Learned estimates of DFT results for materials that may not exist

- PtIrInSc [P4mm, tetragonal]: ML-r²SCAN cohesive energy per atom 5.7 eV atom⁻¹
- Ti₅Si₄ [Pnma, orthorhombic]: ML-r²SCAN cohesive energy per atom 5.5 eV atom⁻¹
- Mo₈Y₃DyLa₄ [Pmn2₁, orthorhombic]: ML-r²SCAN cohesive energy per atom 4.9 eV atom⁻¹
- Co₃Mn₂P₃ [Pmmm, orthorhombic]: ML-r²SCAN cohesive energy per atom 4.4 eV atom⁻¹
- Pt₂K₂Sb [I4/mmm, tetragonal]: ML-r2SCAN+rVV10 cohesive energy per atom 3.7 eV atom⁻¹
- Ge5Be4Ti2 [P-3m1]: ML-r²SCAN cohesive energy per atom 4.1 eV atom⁻¹
- C₁₆H₁₆Cl₂OSe [P-1, triclinic]: ML-r2SCAN+rVV10 cohesive energy per atom 4.8 eV atom⁻¹
- Au₂NiBa [R3m, rhombohedral]: ML-r²SCAN cohesive energy per atom 3.8 eV atom⁻¹